Estimates from a network trained on simulations for known or invented materials (not simulated directly)

Within ML-r2SCAN+rVV10, Cs3EuI6 in R3 is found to have a hole mass (along c) of 6 m_e. Within ML-r2SCAN+rVV10, orthorhombic Ge12H22Cl4O2 in Fdd2 is found to have a hole mass (along c) of 2.3 m_e. rhombohedral CaSr3Br8 in R-3m was studied in ML-r2SCAN+rVV10, where its hole mass (along c) equals 0.7 m_e. Within ML-r²SCAN, tetragonal LiAc2CuO2Se2 in P-4m2 is found to have a hole mass (along c) of 3 m_e. Within ML-r²SCAN, rhombohedral CaGa2SnO6 in R3 is found to have a hole mass (along c) of 6 m_e. orthorhombic Ca5NbN5 in Pbcm was studied in ML-r²SCAN, where its hole mass (along c) equals 4 m_e. Within ML-r²SCAN, YMg2NbN4 in Pmn21 is found to have a hole mass (along c) of 2.7 m_e. rhombohedral KSr2IO6 in R-3 was studied in ML-r²SCAN, where its hole mass (along c) equals 6 m_e. orthorhombic Na2PbI4 in Cmmm was studied in ML-r2SCAN+rVV10, where its hole mass (along c) equals 1.0 m_e. RaCdOSe in P63mc was studied in ML-r2SCAN+rVV10, where its hole mass (along c) equals 4 m_e. orthorhombic LiCaI3 in Cmc21 was studied in ML-r2SCAN+rVV10, where its hole mass (along c) equals 1.3 m_e. monoclinic WP4O12 in C2/c was studied in ML-r²SCAN, where its hole mass (along c) equals 10 m_e. Within ML-r2SCAN+rVV10, rhombohedral CuAlP2S6 in R3 is found to have a hole mass (along c) of 11 m_e. Within ML-r²SCAN, Sr5Au2O8 in I4/mmm is found to have a hole mass (along c) of 3 m_e. Within ML-r2SCAN+rVV10, orthorhombic ZrC4O4 in Pca21 is found to have a hole mass (along c) of 1.9 m_e. Within ML-r²SCAN, monoclinic Ba7In2Te6F8 in C2/m is found to have a hole mass (along c) of 4 m_e. triclinic Ba2Bi4Se2SO8 in P-1 was studied in ML-r2SCAN+rVV10, where its hole mass (along c) equals 1.8 m_e. monoclinic K2Na2Sm4Ta2O13 in C2/c was studied in ML-r²SCAN, where its hole mass (along c) equals 8 m_e. Within ML-r²SCAN, TlPb2V3O10 in P4/mmm is found to have a hole mass (along c) of 2.5 m_e. Within ML-r2SCAN+rVV10, trigonal RbLiPbBr6 in P312 is found to have a hole mass (along c) of 12 m_e. Within ML-r2SCAN+U, Li2MnF6 in P-3 is found to have a hole mass (along c) of 9 m_e. FrYMgBr6 in P-31c was studied in ML-r2SCAN+rVV10, where its hole mass (along c) equals 7 m_e. NiReF6 in R-3 was studied in ML-r²SCAN, where its hole mass (along c) equals 10 m_e. Within ML-r2SCAN+rVV10, orthorhombic Nd3N2SBr in Pnma is found to have a hole mass (along c) of 6 m_e. orthorhombic Ac3BiO7 in Cmcm was studied in ML-r²SCAN, where its hole mass (along c) equals 2.7 m_e. Within ML-r2SCAN+rVV10, orthorhombic C4H4CaF4N2TaO in Cmce is found to have a hole mass (along c) of 4 m_e. orthorhombic Ba5VN5 in Pbcm was studied in ML-r²SCAN, where its hole mass (along c) equals 3 m_e. Within ML-r2SCAN+rVV10, Rb6H4ICl in P-3m1 is found to have a hole mass (along c) of 10 m_e. orthorhombic K3FrS2 in Ibam was studied in ML-r2SCAN+rVV10, where its hole mass (along c) equals 2.7 m_e. monoclinic InGa3O6 in Cm was studied in ML-r²SCAN, where its hole mass (along c) equals 3 m_e. Within ML-r²SCAN, rhombohedral KZr2(VO4)3 in R-3c is found to have a hole mass (along c) of 7 m_e.